# Learned estimates of DFT results for known or invented materials

hexagonal Al3 Au2 Cu1 Zr3 (P-62m); ML-DFT (r2SCAN); dip reflectance 50.4 %
cubic Nb1 Pd1 Sc1 Sn1 (F-43m); ML-DFT (r2SCAN); dip reflectance 42.4 %
tetragonal Al2 Ba1 Ca1 Pt2 (P4/mmm); ML-DFT (r2SCAN); dip reflectance 41.2 %
tetragonal Ba1 Cu1 Ni1 Sb2 (I-4m2); ML-DFT (r2SCAN); dip reflectance 33.3 %
tetragonal Ca1 Fe3 Pd1 (I4mm); ML-DFT (r2SCAN); dip reflectance 50.0 %
Y4GeInS2 (P2/m); ML-DFT (r2SCAN); dip reflectance 35.0 %
tetragonal Nb8 Pd8 Ta7 Ti1 (I4/mmm); ML-DFT (r2SCAN); dip reflectance 53.5 %
tetragonal Cu3 Eu3 Gd9 S14 Te1 (P-42m); ML-DFT (r2SCAN); dip reflectance 18.4 %
MnTa4Se8 (P63/mmc); ML-DFT (r2SCAN); dip reflectance 30.0 %
tetragonal Ge1 La1 P1 Rh2 (P4/nmm); ML-DFT (r2SCAN); dip reflectance 38.4 %
Cu6PaGe (Pmm2); ML-DFT (r2SCAN); dip reflectance 50.1 %
monoclinic Pr1 Ru1 Si2 (P2_1/m); ML-DFT (r2SCAN); dip reflectance 41.3 %